Estimates, from a fitted model

Columns: ML-estimated band gap [eV]; ML-estimated static dielectric constant; ML-estimated Debye temperature [kelvins]
lithium zinc telluride (Li2ZnTe2) = 2.53 10.9 220
Ho-Mg-Bi compound HoMg2Bi2 = 0.13 19.0 210
La3TeO7 = 3.99 20.4 400
Ca3SbAs = 1.29 18.2 290
copper silver indium sulfide (Cu0.83Ag0.17In5S8) = 1.37 12.5 260
Cs0.7K0.3ErGeS4 = 3.10 10.5 210
silver sodium oxide (Ag2.7Na0.3O4) [P2_1/c] = 1.16 16.0 300
silver mercury indium telluride (AgHg2InTe4) = 0.19 16.9 150
strontium lead sulfide (SrPbS3) = 1.48 23.1 220
Rb2AgBiI3.2Br2.8 [Fm-3m] = 2.00 12.7 130
Ba2AlSbO6 = 3.82 15.2 520
CoTa2O5.88Te0.12 = 3.03 32.5 440
zinc cobalt tantalum oxide (Zn0.24Co3.76Ta2O9) = 2.89 16.0 430
CsBaAs0.3P0.7S4 = 3.33 9.1 180
cesium silver sulfide (CsAg5S3) = 1.26 13.8 160
LiIn(GeSe3)2 = 2.25 10.7 200
RbSb3O5 = 3.06 11.1 220
rubidium cerium chloride (Rb2CeCl6) = 2.94 6.8 160
SbOBr0.97Cl0.03 [P4/nmm] = 2.88 30.7 180
Rb1.9Na0.1O [Fm-3m] = 2.52 10.0 180
cesium europium chloride (Cs3EuCl6) = 3.05 6.3 130
Fe0.75Ge0.25Se2 = 0.65 18.6 280
OsSi2 (osmium disilicide) = 0.94 27.3 490
Sn0.14Pb0.86Se0.9S0.1 = 0.15 255 180
Ba3Dy2P4O16 = 6.92 10.2 380
Li0.6Na1.4CeV2O8 = 2.43 10.9 390
Ba2LaCu5Te6 = 1.02 15.5 200
Ba2SbN3 = 1.68 18.0 270
Si0.059Ge0.926Sn0.006Tl0.009 = 0.64 16.9 350
aluminum indium nitride (Al0.9In0.1N) = 4.96 9.7 820
TiTl5As3S12 = 1.67 27.6 170
strontium gallium silver selenide (Sr4Ga5AgSe12) = 2.25 11.4 220